# Properties predicted by machine learning for materials that may not exist (not simulated directly)

1. interface of AlₓGa₁₋ₓSb (x = 0.25) with InₓAl₁₋ₓSb (x = 0.4375) (substrate: InP₀.₆₈₇₅Sb₀.₃₁₂₅(001)): ML-HSE06 + SOC (remark: this method failed a lab check) valence band discontinuity ΔE_v (positive if higher in the first layer) 0.01 eV
2. Co₅B₂P (space group I4/mcm, #140): ML-DFT-r2SCAN electron-phonon resistivity at 300 K 48 μΩ·cm
3. La₂NiGa₇ (space group P4mm, #99): ML-DFT-r2SCAN ħω_p 3.32 eV
4. Ir₂Sn (110) (space group Fm3̄m, #225): ML-DFT-PBEsol work function φ 4.81 eV
5. Te(101̄0) [P3₁21] covered by Cu₆Sn₅(110) [C2/c]: ML-r2SCAN+rVV10 with HSE06 band edges (remark: this method failed a lab check) Schottky barrier to the conduction band 0.28 eV
6. PuTe3 (space group Cmcm): ML-DFT-PBEsol electron-phonon resistivity at 300 K 46 μΩ·cm
7. Al₂O₃(011̄2) [R3̄c]/Ba₂ZnO₃(001) [C2/c] interface: ML-r2SCAN+rVV10 (remark: this method failed a lab check) work of separation 1.69 J m⁻²
8. HfZrAg₆ (space group Pmm2, #25): ML-DFT-r2SCAN ħω_p 3.71 eV
9. Pd₆In₂B (space group Fm3̄m, #225): ML-r2SCAN+rVV10 K_0 170 GPa
10. Cu₂GeO₅ (space group Pnma, #62): ML-DFT-HSE06 predicted band gap 1.98 eV
11. film of La(001) on rutile-type IrO₂(100): ML-r2SCAN+rVV10 (remark: this method failed a lab check) work of separation 5.21 J m⁻²
12. Am₂TeH₂Se (space group P1, #1), at a temperature of 300 K: ML-DFT-r2SCAN κ_lat without phonon-isotope scattering 4.4 W/m·K
13. RbCuZrGaS2 (space group Cm): ML-r2SCAN+rVV10 E_form -1.10 eV atom⁻¹
14. amorphous Ge17In5S61Te17: ML-r2SCAN with HSE06's shift (remark: a learned potential made the glass; this method failed a lab check) predicted Tauc band gap 1.46 eV
15. CsCuSiS₃ (space group C2/m, #12), copper-on-silicon antisite: ML-r2SCAN+rVV10 with HSE06 band edges (remark: further charges may be stable) transition level ε(+1/0) measured from the VBM 0.38 eV
16. Ti₅In₂ (113̄) (space group C2/c, #15): ML-DFT-r2SCAN work function φ 4.16 eV
17. single-layer MoS₂ contacted by NiSi₂(111): ML-r2SCAN+rVV10 with HSE06 band edges (remark: this method failed a lab check) Schottky barrier to the conduction band 0.50 eV
18. TiSnO₃ (space group P2₁/m, #11), fluorine at the oxygen position: ML-DFT-HSE06 (remark: further charges may be stable) transition level ε(+1/0) measured from the VBM 2.13 eV
19. Co₃O₂(BO₃) (space group Pbam, #55): ML-r2SCAN+U and HSE06 high-frequency dielectric constant 4.73
20. HgGa₄P₄Se (space group R3m, #160): ML-DFT-r2SCAN ε_∞ (r2SCAN) 9.9
21. Al0.1875Ga0.8125Sb/Al0.9375Ga0.0625As0.375Sb0.625 on InAs(001): ML-HSE06 + SOC (remark: this method failed a lab check) valence band discontinuity ΔE_v (positive if higher in the first layer) 0.49 eV
22. CuHf₄S₈ (110) (space group F4̄3m, #216): ML-DFT-r2SCAN E_surf 0.62 J m⁻²
23. NaCuBe (space group P4/nmm): ML-DFT-r2SCAN E_form 0.16 eV atom⁻¹
24. single-layer WS₂ contacted by Nb(110): ML-r2SCAN+rVV10 with HSE06 band edges (remark: this method failed a lab check) Schottky barrier to the conduction band 0.78 eV
25. Pt₂SO₇ (110) (space group Pmn2₁, #31), from the bulk band edges: ML-DFT-HSE06 IP 9.06 eV
26. MoN on Ge(111): ML-r2SCAN with HSE06 band edges (remark: this method failed a lab check) Schottky barrier to the conduction band 0.61 eV
27. CaZn2Ga2Cu3Os (space group P3): ML-DFT-r2SCAN ħω_p 4.16 eV
28. Hf₂TeO₆ (space group I4/mmm, #139), at a temperature of 300 K: ML-DFT-r2SCAN κ_lat without phonon-isotope scattering 5.7 W/m·K
29. amorphous Si49Y40La11 oxynitride with 17% N: ML-DFT-r2SCAN (remark: a learned potential made the glass) ΔE_form -3.05 eV atom⁻¹
30. iridium in aluminum at 900 K: ML-DFT-r2SCAN grain boundary segregation free energy -0.62 eV
31. Rh (space group Fm-3m), dilute P solute: ML-DFT-r2SCAN solution energy referenced to the solute's elemental chemical potential -0.63 eV
32. AuInScS3 (space group Cmcm): ML-DFT-r2SCAN predicted band gap 0.09 eV